ML-r2SCAN+rVV10 with HSE06 band edges predicts that R32 Ni3S2(01-12) on I-4 Cu2ZnSnSe4(100) (remark: this method failed a lab check) has an electron barrier of 0.2 eV.
an ML model of a dielectric-dependent hybrid + SOC predicts that the BaSn0.25Ti0.75O3/SrZr0.5Sn0.5O3 heterojunction grown on NaSbO3(001) (remark: this method failed a lab check) has an electron barrier from the first layer into the second of 2.7 eV.
ML-HSE06 predicts that the (130) face of SrLaAuTe3 (Cmcm, No. 63) (from the bulk band edges) has an ionization energy of 4.5 eV.
ML-r2SCAN and HSE06 gives Sr7CuRu8F48 (P1, No. 1) an electronic permittivity of 2.5.
ML-r²SCAN gives a-La2O3-Al2O3 (molar ratio 70:30) (remark: a learned potential made the glass) a static dielectric constant of 21.
ML-HSE06 gives the (101) face of Mn2SnS4 (Cmmm, No. 65) (from the bulk band edges) an ionization energy of 6.0 eV.
ML-HSE06 gives amorphous Se83Sr13Ta4 oxide (remark: a learned potential made the glass) an estimated gap with tail states of 4.3 eV.
ML-r²SCAN gives the (10-12) surface of RbKTeF6 (P3) (from the bulk band edges) an ionization energy of 7.1 eV.
ML-PBEsol + SOC gives Sc6As5Se (R3m, No. 160) a phonon-limited resistivity at 300 K of 18 μΩ cm.
ML-r²SCAN gives the (0001) face of Ba3Mo2O6N2 (R-3m, No. 166) (from the bulk band edges) an ionization energy of 4.5 eV.
ML-r²SCAN predicts that ThHgTeSe2S3 (P2_1/c, No. 14) has an estimated band gap of 1.6 eV.
an ML model of a dielectric-dependent hybrid + SOC predicts that the K0.5Ag0.5TaO3/NaTa0.5Sb0.5O3 heterojunction grown on Ba0.5Sr0.5TiO3(001) (remark: this method failed a lab check) has a hole barrier from the first layer into the second of 0.7 eV.